Task: estimate the ML-HSE06 with spin–orbit coupling result for GaAs0.375Sb0.625/In0.25Al0.625Ga0.125Sb on In0.75Al0.25As(001) (remark: this method failed a lab check).
Answer: ΔEv (GaAs0.375Sb0.625 relative to In0.25Al0.625Ga0.125Sb) -0.1 eV

Task: estimate the ML-HSE06 with spin–orbit coupling result for the Cd0.0625Mg0.9375Se0.5Te0.5–In0.4375Al0.0625Ga0.5As heterointerface, pseudomorphic on InAs0.3125P0.6875(110) (remark: this method failed a lab check).
Answer: ΔEv (Cd0.0625Mg0.9375Se0.5Te0.5 relative to In0.4375Al0.0625Ga0.5As) -0.9 eV

Q: What does ML-HSE06 with spin–orbit coupling give for the ZnSTe (56.25% Te)–Ge heterointerface, pseudomorphic on Si0.40625Ge0.59375(001) (remark: this method failed a lab check)?
A: The ΔEv (ZnS0.4375Te0.5625 relative to Ge) is -0.9 eV.

Q: What does ML-HSE06 with spin–orbit coupling give for the CdSeTe (87.5% Te)–HgMgTe (56.25% Hg) heterointerface, pseudomorphic on MgTe(110) (remark: this method failed a lab check)?
A: The ΔEv (CdSe0.125Te0.875 relative to Hg0.5625Mg0.4375Te) is -0.1 eV.

Task: estimate the ML-HSE06 with spin–orbit coupling result for the InGaP (50% In)–Hg0.125Mg0.875S0.9375Te0.0625 heterointerface, pseudomorphic on GaAs(001) (remark: this method failed a lab check).
Answer: ΔEv (In0.5Ga0.5P relative to Hg0.125Mg0.875S0.9375Te0.0625) 1.0 eV

Task: estimate the ML-HSE06 with spin–orbit coupling result for the InGaAs (62.5% In)–Cd0.875Mg0.125S0.6875Se0.3125 heterointerface, pseudomorphic on InP(001) (remark: this method failed a lab check).
Answer: ΔEv (In0.625Ga0.375As relative to Cd0.875Mg0.125S0.6875Se0.3125) 1.3 eV

Task: estimate the ML-HSE06 with spin–orbit coupling result for the AlP–In0.375Al0.25Ga0.375As0.125P0.875 heterointerface, pseudomorphic on GaAs(001) (remark: this method failed a lab check).
Answer: ΔEv (AlP relative to In0.375Al0.25Ga0.375As0.125P0.875) -0.4 eV

Q: What does ML-HSE06 with spin–orbit coupling give for the InGaAs (68.75% In)–In0.5Al0.5As0.5Sb0.5 heterointerface, pseudomorphic on InAs(110) (remark: this method failed a lab check)?
A: The ΔEv (In0.6875Ga0.3125As relative to In0.5Al0.5As0.5Sb0.5) is -0.1 eV.

Task: estimate the ML-HSE06 with spin–orbit coupling result for In0.125Ga0.875P/ZnS0.625Se0.375 on Al0.1875Ga0.8125P(001) (remark: this method failed a lab check).
Answer: ΔEv (In0.125Ga0.875P relative to ZnS0.625Se0.375) 0.7 eV

Task: estimate the ML-HSE06 with spin–orbit coupling result for Si0.25Ge0.75/Si0.15625Ge0.84375 on Si0.25Ge0.75(001) (remark: this method failed a lab check).
Answer: ΔEv (Si0.25Ge0.75 relative to Si0.15625Ge0.84375) -0.1 eV

Task: estimate the ML-HSE06 with spin–orbit coupling result for the Hg0.375Zn0.625S0.625Se0.375–InGaP (56.25% In) heterointerface, pseudomorphic on GaP(001) (remark: this method failed a lab check).
Answer: ΔEv (Hg0.375Zn0.625S0.625Se0.375 relative to In0.5625Ga0.4375P) -0.4 eV

Task: estimate the ML-HSE06 with spin–orbit coupling result for the SiGe (3.125% Ge)–SiGe (87.5% Ge) heterointerface, pseudomorphic on GaAs(001) (remark: this method failed a lab check).
Answer: ΔEv (Si0.96875Ge0.03125 relative to Si0.125Ge0.875) -0.5 eV

Task: estimate the ML-HSE06 with spin–orbit coupling result for the AlGaAs (25% Al)–Al0.0625Ga0.9375As0.0625Sb0.9375 heterointerface, pseudomorphic on InP(001) (remark: this method failed a lab check).
Answer: ΔEv (Al0.25Ga0.75As relative to Al0.0625Ga0.9375As0.0625Sb0.9375) -0.8 eV

Q: What does ML-HSE06 with spin–orbit coupling give for the InGaP (93.75% In)–AlAsSb (37.5% Sb) heterointerface, pseudomorphic on GaAs(110) (remark: this method failed a lab check)?
A: The ΔEv (In0.9375Ga0.0625P relative to AlAs0.625Sb0.375) is -0.4 eV.

Q: What does ML-HSE06 with spin–orbit coupling give for the GaSb–AlGaSb (62.5% Al) heterointerface, pseudomorphic on InAs(001) (remark: this method failed a lab check)?
A: The ΔEv (GaSb relative to Al0.625Ga0.375Sb) is 0.3 eV.

Q: What does ML-HSE06 with spin–orbit coupling give for the InAs–In0.125Al0.3125Ga0.5625Sb heterointerface, pseudomorphic on InAs(001) (remark: this method failed a lab check)?
A: The ΔEv (InAs relative to In0.125Al0.3125Ga0.5625Sb) is -0.5 eV.

Q: What does ML-HSE06 with spin–orbit coupling give for the InGaP (18.75% In)–InSb heterointerface, pseudomorphic on In0.1875Ga0.8125P(001) (remark: this method failed a lab check)?
A: The ΔEv (In0.1875Ga0.8125P relative to InSb) is -1.9 eV.

Q: What does ML-HSE06 with spin–orbit coupling give for the InGaAs (25% In)–InSb heterointerface, pseudomorphic on In0.3125Al0.6875As(001) (remark: this method failed a lab check)?
A: The ΔEv (In0.25Ga0.75As relative to InSb) is -1.2 eV.

Q: What does ML-HSE06 with spin–orbit coupling give for the InGaAs (68.75% In)–InAsP (18.75% P) heterointerface, pseudomorphic on InAs(001) (remark: this method failed a lab check)?
A: The ΔEv (In0.6875Ga0.3125As relative to InAs0.8125P0.1875) is 0.1 eV.

Task: estimate the ML-HSE06 with spin–orbit coupling result for the SiGe (31.25% Ge)–SiGe (81.25% Ge) heterointerface, pseudomorphic on Si0.5Ge0.5(001) (remark: this method failed a lab check).
Answer: ΔEv (Si0.6875Ge0.3125 relative to Si0.1875Ge0.8125) -0.4 eV

Q: What does ML-HSE06 with spin–orbit coupling give for the AlGaAs (12.5% Al)–InAlAs (6.25% In) heterointerface, pseudomorphic on GaAs(001) (remark: this method failed a lab check)?
A: The ΔEv (Al0.125Ga0.875As relative to In0.0625Al0.9375As) is 0.4 eV.

Task: estimate the ML-HSE06 with spin–orbit coupling result for Al0.5625Ga0.4375As0.9375Sb0.0625/InAs0.125P0.875 on InP(001) (remark: this method failed a lab check).
Answer: ΔEv (Al0.5625Ga0.4375As0.9375Sb0.0625 relative to InAs0.125P0.875) 0.3 eV

Task: estimate the ML-HSE06 with spin–orbit coupling result for GaAs/In0.1875Al0.625Ga0.1875P on GaAs(001) (remark: this method failed a lab check).
Answer: ΔEv (GaAs relative to In0.1875Al0.625Ga0.1875P) 0.7 eV

Task: estimate the ML-HSE06 with spin–orbit coupling result for Cd0.5Mg0.5S0.6875Te0.3125/CdS0.875Se0.125 on InP(001) (remark: this method failed a lab check).
Answer: ΔEv (Cd0.5Mg0.5S0.6875Te0.3125 relative to CdS0.875Se0.125) 0.7 eV

Task: estimate the ML-HSE06 with spin–orbit coupling result for the InAlAs (50% In)–Al0.25Ga0.75As0.9375P0.0625 heterointerface, pseudomorphic on InP(001) (remark: this method failed a lab check).
Answer: ΔEv (In0.5Al0.5As relative to Al0.25Ga0.75As0.9375P0.0625) -0.3 eV

Q: What does ML-HSE06 with spin–orbit coupling give for the GaSb–In0.1875Al0.625Ga0.1875Sb heterointerface, pseudomorphic on InP(110) (remark: this method failed a lab check)?
A: The ΔEv (GaSb relative to In0.1875Al0.625Ga0.1875Sb) is 0.2 eV.

Q: What does ML-HSE06 with spin–orbit coupling give for the InGaAs (37.5% In)–In0.1875Al0.5Ga0.3125As heterointerface, pseudomorphic on Al0.75Ga0.25As(110) (remark: this method failed a lab check)?
A: The ΔEv (In0.375Ga0.625As relative to In0.1875Al0.5Ga0.3125As) is 0.4 eV.

Task: estimate the ML-HSE06 with spin–orbit coupling result for In0.1875Al0.125Ga0.6875As0.875P0.125/AlSb on Al0.3125Ga0.6875As0.75Sb0.25(001) (remark: this method failed a lab check).
Answer: ΔEv (In0.1875Al0.125Ga0.6875As0.875P0.125 relative to AlSb) -0.6 eV

Task: estimate the ML-HSE06 with spin–orbit coupling result for the Si0.625Ge0.34375Sn0.03125–SiSn (6.25% Sn) heterointerface, pseudomorphic on Si0.5Ge0.5(001) (remark: this method failed a lab check).
Answer: ΔEv (Si0.625Ge0.34375Sn0.03125 relative to Si0.9375Sn0.0625) 0.1 eV

Q: What does ML-HSE06 with spin–orbit coupling give for the InGaP (68.75% In)–GaAs heterointerface, pseudomorphic on GaAs(110) (remark: this method failed a lab check)?
A: The ΔEv (In0.6875Ga0.3125P relative to GaAs) is -0.4 eV.

Task: estimate the ML-HSE06 with spin–orbit coupling result for the In0.25Al0.75As0.375P0.625–ZnSe heterointerface, pseudomorphic on GaAs(110) (remark: this method failed a lab check).
Answer: ΔEv (In0.25Al0.75As0.375P0.625 relative to ZnSe) 0.4 eV

Task: estimate the ML-HSE06 with spin–orbit coupling result for the ZnCdSe (37.5% Zn)–SiGe (75% Ge) heterointerface, pseudomorphic on Si0.5Ge0.5(001) (remark: this method failed a lab check).
Answer: ΔEv (Zn0.375Cd0.625Se relative to Si0.25Ge0.75) -1.0 eV